Calculated results with some random noise added

Q: What does approximate HSE06 give for Mg in place of one Si atom beside a Hf_Si substitution in β-Si3N4 (remark: the host may rearrange around Hf_Si–Mg_Si(+1))?
A: The binding energy (positive if they attract) (Hf_Si(0) + Mg_Si(0) + h⁺ → Hf_Si–Mg_Si(+1)) is 0.75 eV.

Task: estimate the approximate HSE06 result for Al on Hf's site next to N on O's site in o-HfO2 (space group Pca21).
Answer: energy released by the reaction Al_Hf(-1) + N_O(+2) → Al_Hf–N_O(+1) 1.55 eV